Estimates, from a fitted model

# ML-estimated elastic modulus [GPa]; ML-estimated bulk modulus B [GPa]; ML-estimated enthalpy of formation ΔH_f [eV/atom]
V2CO is 310, 241, -1.3
Fe3.59C0.41O0.86 is 140, 150, -0.36
GeP5 is 61, 30.9, -0.04
HoCo3.21Al1.79 is 190, 135, -0.45
SrGePdO6 (P-31c) is 130, 107, -1.6
Ni5B2Ge is 210, 216, -0.34
AgCSO is 25, 20.0, -0.41
Sb0.09Sn2.91N4 is 240, 166, 0.01